Estimated by a model fitted to DFT

Crystal & Method & Remark & Work of separation [J/m²] \\
\hline
cubic Co$_{3}$O$_{4}$(110) on cubic InP(110) & ML-r²SCAN+rVV10 & - & 1.77 \\
Fd-3m YRh2(111) on Fd-3m Si(100) & ML-r²SCAN+rVV10 & this method failed a lab check: work of separation & 3.92 \\
cubic Pb(111) on cubic Fe$_{3}$O$_{4}$(100) & ML-r²SCAN+rVV10 & - & 0.91 \\
orthorhombic ScGe$_{2}$(010) on cubic NdCd(111) & ML-r²SCAN+rVV10 & - & 2.37 \\
tetragonal Nb$_{5}$Si$_{3}$(101) on tetragonal Hf$_{3}$Ge$_{2}$(110) & ML-r²SCAN+rVV10 & - & 4.3 \\
hexagonal Pt$_{2}$Si$_{3}$(0001) on monoclinic MoO$_{2}$(100) & ML-r²SCAN+rVV10 & - & 2.12 \\
tetragonal InGaP$_{2}$(100) [zincblende (110)] on orthorhombic NdScO$_{3}$(001) & ML-r²SCAN+rVV10 & - & 1.44 \\
I4/m Nb5Te4(100) on P-3m1 La2O2S(0001) & ML-r²SCAN+rVV10 & this method failed a lab check: work of separation & 0.24 \\
cubic Co(111) on TiO$_{2}$(101) (P4$_{2}$/mnm) & ML-r²SCAN+rVV10 & this method failed a lab check: work of separation & 1.75 \\
cubic ScSb(100) on tetragonal MgSiAs$_{2}$(101) & ML-r²SCAN+rVV10 & this method failed a lab check: work of separation & 0.83 \\
cubic CoAl(110) on cubic ZnGa$_{2}$O$_{4}$(100) & ML-r²SCAN+rVV10 & this method failed a lab check: work of separation & 2.41 \\
hexagonal Tc(10-10) on orthorhombic CrB(111) & ML-r²SCAN+rVV10 & - & 4.68 \\
orthorhombic Ru$_{2}$Si(001) on orthorhombic WP$_{2}$(010) & ML-r²SCAN+rVV10 & - & 3.34 \\
orthorhombic BiGaO$_{3}$(001) on cubic La$_{2}$Zr$_{2}$O$_{7}$(110) & ML-r²SCAN+rVV10 & - & 0.79 \\
tetragonal TlInTe$_{2}$(110) on tetragonal CuGaSe$_{2}$(101) & ML-r²SCAN+rVV10 & - & 0.42 \\
rhombohedral BiAlO$_{3}$(11-20) on orthorhombic Sr$_{2}$SnS$_{4}$(100) & ML-r²SCAN+rVV10 & - & 0.81 \\
orthorhombic SrNbO$_{3}$(010) on cubic BaZrO$_{3}$(100) & ML-r²SCAN+rVV10 & this method failed a lab check: work of separation & 2.87 \\
Pnma SrRuO3(010) on Pm-3m TiRe(100) & ML-r²SCAN+rVV10 & - & 5.17 \\
tetragonal BaWO$_{4}$(001) on cubic Cu$_{3}$VSe$_{4}$(100) & ML-r²SCAN+rVV10 & - & 0.64 \\
trigonal GeO$_{2}$(10-11) on cubic TbN(100) & ML-r²SCAN+rVV10 & - & 2.11 \\
hexagonal Hf$_{5}$Si$_{3}$(10-10) on cubic ZnSe(110) & ML-r²SCAN+rVV10 & this method failed a lab check: work of separation & 2.22 \\
tetragonal V$_{8}$N(100) on hexagonal Zr$_{5}$Al$_{3}$C(0001) & ML-r²SCAN+rVV10 & - & 4.12 \\
Pm-3m HoTl(111) on Pm-3n V3Ge(110) & ML-r²SCAN+rVV10 & - & 3.29 \\
cubic HfB$_{12}$(100) on TaN(10-10) (P-62m) & ML-r²SCAN+rVV10 & - & 4.36 \\